ML-r²SCAN gives Ni with O in solid solution (750 K) an intergranular segregation free energy of -1.29 eV. ML-r²SCAN predicts that Te in Ir at 700 K has an intergranular segregation free energy of -1.32 eV.